Machine-learning estimates for real and hypothetical materials

Ni2CuSrBa in Immm
functional: ML-r2SCAN meta-GGA
remark: probably metallic, and in good metals electrons carry most of the heat
minimum phonon thermal conductivity: 0.456 W m-1 K-1

PtPdMn in I4/mmm
functional: ML-r2SCAN meta-GGA
remark: probably metallic, and in good metals electrons carry most of the heat
minimum phonon thermal conductivity: 0.84 W m-1 K-1

CaCuTi2O6 in P-1
functional: ML-r2SCAN meta-GGA
minimum phonon thermal conductivity: 1.53 W m-1 K-1

MoFe2Rh in P4/mmm
functional: ML-r2SCAN meta-GGA
remark: probably metallic, and in good metals electrons carry most of the heat
minimum phonon thermal conductivity: 1.15 W m-1 K-1